Estimated by a model fitted to DFT

According to estimated HSE06, the O_i defect in the first coordination shell of Li at a site normally held by Al in alpha-Al2O3 (R-3c) (remark: shallow levels aren't counted) has a (-1/-2) level measured from the valence band maximum of 2.45 eV.

At the ML-HSE06 level, a F_O substitution next to P on the O site in tetragonal SrTiO3 (I4/mcm) shows a binding energy evaluated at the conduction band's bottom of 0.05 eV.

At the ML-HSE06 level, the 1NN complex of Ca substituting for Sn with As on the O sublattice in rutile SnO2 shows an energy gain upon As_O(+1) + Ca_Sn(-2) → As_O–Ca_Sn(-1) of 1.42 eV.

According to ML-estimated HSE06, the Re_Ga-S_N complex in wurtzite GaN (remark: shallow levels aren't counted) has a +3/+2 charge-state transition energy above the VBM of 0.83 eV.

At the ML-HSE06 level, Cu on Hf's site next to Lu on Hf's site in monoclinic HfO2 shows a defect-pair binding energy for Cu_Hf(+1) + Lu_Hf(-1) → Cu_Hf–Lu_Hf(0) of 0.94 eV.

According to ML-estimated r2SCAN, migration of interstitial Co in ZnSe (F-43m) (zinc-blende, charge +3) has a migration enthalpy of 0.88 eV.

At the ML-r2SCAN level, Ga on the Ta site paired with a Ta vacancy in Ta (bcc) shows a kinetic barrier to long-range diffusion of 0.9 eV.

At the ML-predicted HSE06 level, a complex of a single S atom replacing O and interstitial F at nearest-neighbour separation in bixbyite In2O3 shows a binding energy of the +1 complex of 1.32 eV.